Machine-learning estimates for real and hypothetical materials

According to ML-r²SCAN+rVV10, a neutral O vacancy in C16H15CdClN2O2S (P-1) (O-rich) has a formation energy of 2.9 eV.

According to ML-DFT (r2SCAN), the (001) surface plane of Ga2 Y2 Zn3 (C2/m) has a work function of 3.9 eV.